Estimates, from a fitted model

# ML-estimated thermal conductivity k [W/m·K]
B2Se3: 9
LiEuTeS: 1.8
ZnAl4Se7: 2.1
Bi6O7: 3.7
Sb0.2565As0.0135Bi1.68S3.05: 0.67
H12I2O13: 1.6
BaCa4CdSb2As2: 1.0
Ag10Pb2O7: 1.0
SiTe2O6: 3.2
Sc2Br: 3.4
Hf1.12Rh0.882Ir0.098Ga0.9 [F-43m]: 4.7
BaSi3Rh: 18
Nb5In2Sb6: 3.9
CuSbYb: 2.6
Rb0.3Cs0.7Cl: 0.73
NaAgAlF6: 2.4
Au0.7Rb0.3Se: 0.67
KSn2Sb3: 5.7
CeW3O9: 3.0
TaRbTe3: 0.56
TaPOBr8 [Pnma]: 0.59
SnCl3 [P-421m]: 0.8
Er6FeSb1.5P0.5: 1.1
cupric iodide: 1.5
Sb2PSe2: 1.2
Sc0.22Yb1.78Si2O7: 4.1
O2PTl: 2.1
NaKO [I4/mmm]: 2.7
Ba0.99Sr0.01S: 4.4
Ba3GaSb3: 0.9
As0.6P1.4Se3: 1.5
CuSb2Y: 23